ML-r2SCAN+rVV10 with HSE06 band edges gives Te vacancy in BaHo2Te4 [Cc] (remark: further charges may be stable; 4f levels left out) an ε(1+/0) − Ev of 1.47 eV.

ML-r2SCAN meta-GGA predicts that NaHf2P3O12 [P-1] has a bulk modulus of 75 GPa.

ML-r2SCAN+rVV10 gives ordered Sc1.5In0.5N [Pmn2_1] a predicted energy band gap of 0.00 eV.

ML-r2SCAN meta-GGA gives the crystalline Nb3Ca/a-HfO2 interface (remark: a learned potential made the glass) an unrelaxed work of adhesion of 3.27 J m⁻².

ML-r2SCAN meta-GGA predicts that CrKNaO4 [P2_1/m] has a mh* of 6.3 m_0.

ML-r2SCAN meta-GGA gives the (110) HPd2Ga3 surface [P4/mmm] a r²SCAN adsorption energy of N of 0.57 eV.

ML-r2SCAN+rVV10 predicts that BaCaPtSb [F-43m] has a predicted energy band gap of 0.00 eV.

ML-DFT (PBEsol) predicts that C9H11IO3 [I4_1/acd] has a high-frequency relative permittivity of 2.97.

an ML model of the study of a defect (r2SCAN, against HSE06's band edges, with one trapped carrier's self-interaction removed) predicts that N on S's site in KCuBeTiSe3S [Ama2] (remark: further charges may be stable) has a defect formation energy E_f (EF at midgap, most favorable chemical potentials) of 1.94 eV.

ML-r2SCAN+rVV10 predicts that monolayer Sb2Te3 on NbC(100) has a rigid work of separation of 0.68 J m⁻².

ML-r2SCAN+rVV10 predicts that double-layer Cu3S2O6Br2 (remark: this method failed a lab check) has a W_sep of 0.246 J m⁻².

ML-r2SCAN+rVV10 gives Sr-ended orthorhombic perovskite-structured SrHfO3 (010) with an Y (0001) overlayer (remark: this method failed a lab check) an ideal work of separation of 1.40 J m⁻².